Q: What does ML-r2SCAN give for Pd8GeBi2 [C2/m]?
A: The estimated band gap is 0.00 eV.

Task: estimate the ML-HSE06 result for Nd on Ge's site in Cu2CdGeSe2S2 [Fmm2] (remark: further charges may be stable; 4f levels left out).
Answer: (0/1-) level relative to the valence band maximum 0.11 eV

Task: estimate the ML-r2SCAN with HSE06 band edges result for a TaCr2/BeTe(001) stack (remark: this method failed a lab check).
Answer: Φ_Bn 1.92 eV

Task: estimate the ML-r2SCAN result for the (001) surface of Ba4FeAl3 [P21/m].
Answer: workfunction 2.13 eV

Q: What does ML-r2SCAN give for the (1 0 0) surface of BiGa3O6 [Pbca] (from the bulk band edges)?
A: The ionization energy is 6.11 eV.

Q: What does ML-r2SCAN+rVV10 give for NH4Cd(HSO4)(SO4)·2H2O [P-1]?
A: The electron effective mass is 0.58 m_0.

Task: estimate the ML-r2SCAN with hybrid band edges result for a-Al0.8Ta0.2O1.03N0.44/SiGe3 (remark: a learned potential made the glass; this method failed a lab check).
Answer: conduction band offset (CBO, barrier for electrons) 1.65 eV

Task: estimate the ML-r2SCAN result for Cu3Au3In2 [Pmmm].
Answer: bulk modulus 127 GPa

Task: estimate the ML model of the study of a defect (r2SCAN, against HSE06's band edges) result for the B interstitial in CaPrCrO4 [Cmc21] (remark: further charges may be stable).
Answer: E_f(defect) at E_F = (E_V + E_C)/2 for the most favorable chemical potentials 3.15 eV

Q: What does an ML model of a learned potential give for glassy Y0.57Si0.36Al0.07O1.44N0.16?
A: The density is 4.21 g/cm^3.

Q: What does ML-rVV10 give for Er2CoSi2 [C2/m]?
A: The ΔE_f is -0.85 eV atom⁻¹.

Q: What does ML-r2SCAN+rVV10 with HSE06 band edges give for the 1L PbI2/Co(10-10) interface (remark: this method failed a lab check)?
A: The Φ_Bn is -0.10 eV.

Q: What does ML-HSE06 give for glassy 59.3SiO2·30.8SrO·9.9Ta2O5 (remark: a learned potential made the glass)?
A: The estimated band gap including tail states is 5.21 eV.

Q: What does ML-r2SCAN+U give for Sr4VF10 [C2/m]?
A: The electron effective mass is 0.61 m_0.

Q: What does ML-r2SCAN+rVV10 give for the Fm-3m Ni(100)/R3m GeTe(11-20) interface (remark: this method failed a lab check)?
A: The W_sep is 2.74 J/m².

Task: estimate the ML-r2SCAN+rVV10 result for amorphous Si33Zn29Ge26Ga12 oxide (remark: a learned potential made the glass).
Answer: Young's modulus (Y) 69 GPa

Q: What does ML-r2SCAN give for glassy Ag62Si12Te26 (remark: a learned potential made the glass)?
A: The static dielectric constant is 21.4.

Task: estimate the ML-r2SCAN result for Sn6PdAs2S3 [C2/m].
Answer: bare plasma frequency ω_pl 3.72 eV

Q: What does ML-r2SCAN give for Sn6MoO [P-1]?
A: The ΔE_f is -0.22 eV atom⁻¹.

Q: What does ML-r2SCAN+rVV10 with HSE06 band edges give for a Fm-3m LaS(100) contact on P4mm PbTiO3(100) (remark: this method failed a lab check)?
A: The Φ_Bn is 0.09 eV.

Task: estimate the ML-r2SCAN with HSE06 band edges result for a ZrZn2/H-terminated diamond(110) stack (remark: this method failed a lab check).
Answer: Φ_Bn 4.91 eV

Q: What does ML-HSE06 give for the (1 0 2) surface of Bi2OS2 [P4/nmm] (from the bulk band edges)?
A: The ionization energy is 5.25 eV.

Task: estimate the ML-r2SCAN+rVV10 result for MnTaV2S6 [P1].
Answer: estimated band gap 0.08 eV

Task: estimate the ML-r2SCAN result for MgIn3Sn3 [R-3].
Answer: bare plasma frequency ω_pl 6.01 eV